Machine-learning estimates, not calculations

At the ML-r²SCAN+rVV10 level, trigonal SiTe2(0001)/trigonal La2O3(0001) (remark: this method failed a lab check: work of separation) shows a work of separation W_sep of 0.52 J/m².
At the ML-r²SCAN+rVV10 level, a film of Rh(111) on Mo-terminated MoB2(0001) (rhombohedral MoB2 structure) (remark: this method has passed no lab check, and failed one on pairs that react) shows a work of separation W_sep of 5.48 J/m².
According to ML-r²SCAN+rVV10, hexagonal WSe2(0001)/rhombohedral NaTmS2(10-14) has a work of separation W_sep of 0.33 J/m².
According to ML-r²SCAN+rVV10, AgMg(110) on TiC(110) (rock salt structure) (remark: this method has passed no lab check, and failed one on pairs that react) has a work of separation W_sep of 2.69 J/m².
According to ML-r²SCAN+rVV10, trigonal Ag2F(01-11)/cubic ZrRu(100) has a work of separation W_sep of 3.67 J/m².
According to ML-r²SCAN+rVV10, P21/m TaS3(10-2) on Fm-3m Cu(111) has a work of separation W_sep of 1.03 J/m².
At the ML-r²SCAN+rVV10 level, hexagonal MgB2(0001)/cubic LaPd3(111) shows a work of separation W_sep of 3.13 J/m².
At the ML-r²SCAN+rVV10 level, orthorhombic W2C(010)/trigonal Ta2C(0001) shows a work of separation W_sep of 5.68 J/m².
According to ML-r²SCAN+rVV10, I4/mcm CuAl2(110) on R-3c Cr2O3(0001) (remark: this method failed a lab check: work of separation) has a work of separation W_sep of 3.12 J/m².
At the ML-r²SCAN+rVV10 level, a film of RuAl(110) on TaSi2(10−11) (C40 structure) (remark: this method has passed no lab check, and failed one on pairs that react) shows a work of separation W_sep of 4.29 J/m².
At the ML-r²SCAN+rVV10 level, Fd-3m LaRh2(100) on Pnma TiSi(001) shows a work of separation W_sep of 3.41 J/m².
At the ML-r²SCAN+rVV10 level, cubic CsPbF3(100)/rhombohedral Ba2PCl(10-14) shows a work of separation W_sep of 1.02 J/m².
At the ML-r²SCAN+rVV10 level, orthorhombic Cu3Al(021)/tetragonal Nb4O5(101) shows a work of separation W_sep of 1.91 J/m².
At the ML-r²SCAN+rVV10 level, orthorhombic YGe3(010)/cubic Al(111) shows a work of separation W_sep of 1.91 J/m².
According to ML-r²SCAN+rVV10, hexagonal Os(10-10)/orthorhombic AuSn4(001) has a work of separation W_sep of 2.87 J/m².
According to ML-r²SCAN+rVV10, Ni(001) on MoN-ended MoN(11−20) (δ-MoN structure) (remark: this method has passed no lab check, and failed one on pairs that react) has a work of separation W_sep of 3.78 J/m².
According to ML-r²SCAN+rVV10, hexagonal TaB2(0001)/cubic TmMg(100) has a work of separation W_sep of 4.28 J/m².
At the ML-r²SCAN+rVV10 level, cubic ThN(100)/orthorhombic CaH2(001) (remark: this method failed a lab check: work of separation) shows a work of separation W_sep of 1.12 J/m².
At the ML-r²SCAN+rVV10 level, P-3m1 TiTe2(0001) on Fm-3m Co2MnSi(111) shows a work of separation W_sep of 2.38 J/m².
According to ML-r²SCAN+rVV10, a film of CuAu(101) on La2SiO5(−101) (X1 oxyorthosilicate structure) (remark: this method failed a lab check: a work of adhesion's change between two substrates) has a work of separation W_sep of 0.93 J/m².
At the ML-r²SCAN+rVV10 level, orthorhombic V3B4(001)/rhombohedral RbDyS2(0001) (remark: this method failed a lab check: work of separation) shows a work of separation W_sep of 0.38 J/m².
According to ML-r²SCAN+rVV10, tetragonal Mo5Si3(100)/tetragonal Ba2HfS4(001) (remark: this method failed a lab check: work of separation) has a work of separation W_sep of 1.49 J/m².
At the ML-r²SCAN+rVV10 level, hexagonal PtSn(10-10)/cubic CaSe(100) (remark: this method failed a lab check: work of separation) shows a work of separation W_sep of 0.77 J/m².
At the ML-r²SCAN+rVV10 level, orthorhombic RuSb2(010)/hexagonal Al5C3N(0001) shows a work of separation W_sep of 0.72 J/m².